Estimates for ideal, clean interfaces

cubic ytterbium (110) grown on hexagonal cadmium selenide (11-20) was studied in ML-r2SCAN+rVV10 (remark: this method failed a lab check: work of separation), where its separation work equals 1.72 J m⁻².
cubic lanthanum phosphide (100) grown on cubic hafnium oxide (111) was studied in ML-r2SCAN+rVV10, where its separation work equals 0.74 J m⁻².
tetragonal lead tetrafluoride (001) grown on orthorhombic strontium hafnate (101) was studied in ML-r2SCAN+rVV10, where its separation work equals 1.45 J m⁻².
cubic lithium selenide (110) grown on orthorhombic strontium hafnate (001) was studied in ML-r2SCAN+rVV10, where its separation work equals 1.35 J m⁻².
orthorhombic Ti6Ge5 (011) grown on cubic iridium (111) was studied in ML-r2SCAN+rVV10, where its separation work equals 4.82 J m⁻².
Within ML-r2SCAN+rVV10, cubic HoTl (111) grown on bcc tungsten (110) is found to have a separation work of 3.13 J m⁻².
rhombohedral Bi4Se3 (0001) grown on tetragonal barium molybdate (101) was studied in ML-r2SCAN+rVV10 (remark: this method failed a lab check: work of separation), where its separation work equals 0.28 J m⁻².
cubic Sc3InN (110) grown on tetragonal actinium oxybromide (001) was studied in ML-r2SCAN+rVV10 (remark: this method failed a lab check: work of separation), where its separation work equals 0.48 J m⁻².
rhombohedral cesium dichloroiodide (01-12) grown on hexagonal SrAs (10-10) was studied in ML-r2SCAN+rVV10, where its separation work equals 1.38 J m⁻².
P4mm PbTiO3(100) on I41/amd Mg2NF(100) was studied in ML-r2SCAN+rVV10, where its separation work equals 1.84 J m⁻².
Within ML-r2SCAN+rVV10, Ruddlesden-Popper Ba2ZrS4 (001) grown on hexagonal barium nickelate (11-20) is found to have a separation work of 0.8 J m⁻².
orthorhombic AlInN2 (100) [wurtzite (11-20)] grown on orthorhombic InGaN2 (100) [wurtzite (11-20)] was studied in ML-r2SCAN+rVV10, where its separation work equals 4.11 J m⁻².
tetragonal tantalum dioxide (100) grown on hexagonal titanium (0001) was studied in ML-r2SCAN+rVV10, where its separation work equals 4.01 J m⁻².
spinel magnesium scandium sulfide (110) grown on cubic cadmium selenide (110) was studied in ML-r2SCAN+rVV10, where its separation work equals 0.65 J m⁻².
Within ML-r2SCAN+rVV10, α-Ga (111) grown on monoclinic Ba2ZnO3 (001) (remark: this method failed a lab check: work of separation) is found to have a separation work of 1.24 J m⁻².
lead (111) deposited on orthorhombic perovskite-structured yttrium orthoaluminate (001) was studied in ML-r2SCAN+rVV10 (remark: this method failed a lab check: a work of adhesion's change between two substrates), where its ideal work of separation (W_sep) equals 0.53 J m⁻².
Within ML-r2SCAN+rVV10, NaTl-type LiGa (100) grown on tetragonal molybdenum disilicide (101) is found to have a separation work of 2.02 J m⁻².
P42/mnm TaO2(101) on Pm-3m ThTe(111) was studied in ML-r2SCAN+rVV10, where its separation work equals 2.42 J m⁻².
Within ML-r2SCAN+rVV10, orthorhombic yttrium fluoride (010) grown on monoclinic zirconium triselenide (001) is found to have a separation work of 0.24 J m⁻².
Within ML-r2SCAN+rVV10, cubic BaNbO3 (111) grown on trigonal palladium thiophosphate (0001) (remark: this method failed a lab check: work of separation) is found to have a separation work of 0.74 J m⁻².
tetragonal Ba2ZrO4 (001) grown on orthorhombic potassium aurate (010) was studied in ML-r2SCAN+rVV10, where its separation work equals 0.34 J m⁻².
Within ML-r2SCAN+rVV10, tetragonal Nb3Si2 (110) grown on cubic CoGa (110) is found to have a separation work of 3.78 J m⁻².
Within ML-r2SCAN+rVV10, cubic strontium oxide (100) grown on pyrochlore calcium pyrotantalate (100) is found to have a separation work of 1.18 J m⁻².
Within ML-r2SCAN+rVV10, cubic yttrium monoselenide (100) grown on tetragonal barium calcium tungstate (110) (remark: this method failed a lab check: work of separation) is found to have a separation work of 1.63 J m⁻².
Within ML-r2SCAN+rVV10, hexagonal magnesium diboride (10-11) grown on hexagonal chromium disilicide (10-10) (remark: this method failed a lab check: work of separation) is found to have a separation work of 3.25 J m⁻².
Within ML-r2SCAN+rVV10, orthorhombic antimony selenide (100) grown on spinel magnesium orthogermanate (110) is found to have a separation work of 0.68 J m⁻².
RuAl(110) on YB6(111) (calcium hexaboride structure) was studied in ML-r2SCAN+rVV10 (remark: this method has passed no lab check, and failed one on pairs that react), where its ideal work of separation (W_sep) equals 2.89 J m⁻².
orthorhombic Zr3AlN (001) grown on cubic ceria (111) was studied in ML-r2SCAN+rVV10 (remark: this method failed a lab check: work of separation), where its separation work equals 2.82 J m⁻².
orthorhombic platinum monogermanide (001) grown on orthorhombic barium metasilicate (001) was studied in ML-r2SCAN+rVV10 (remark: this method failed a lab check: work of separation), where its separation work equals 0.98 J m⁻².
Within ML-r2SCAN+rVV10, tetragonal copper dialuminide (110) grown on rhombohedral Bi2Te2Se (0001) (remark: this method failed a lab check: work of separation) is found to have a separation work of 0.55 J m⁻².
orthorhombic Ir2Si (100) grown on orthorhombic zirconium digermanide (010) was studied in ML-r2SCAN+rVV10, where its separation work equals 4.6 J m⁻².
cubic MgPd (110) grown on tetragonal niobium tetratelluride (100) was studied in ML-r2SCAN+rVV10, where its separation work equals 1.18 J m⁻².